Estimates, from a fitted model

# ML-estimated maximum zone-centre phonon frequency [cm⁻¹]; ML-estimated thermal conductivity [W/(m K)]; ML-estimated volume per atom [Å³]; ML-estimated hardness [GPa]; ML-estimated linear expansion coefficient [10⁻⁶/K]
KInN4H8 (P4/n) 3302 2.43 10.8 1.96 22
Ba2MgSO6 962 3.00 13.4 7.2 15
La0.52Nd1.48O6SnSr 675 1.81 14.6 7.5 9
SrSn(TeO3)3 774 1.30 15.9 3.69 15
Si2BiS4 601 1.55 24 1.86 12
NiGeTe3 271 2.22 26 2.01 14
Sr2PS4 550 1.33 25 2.24 16
As1.6V0.4O3 864 2.39 14.5 2.78 21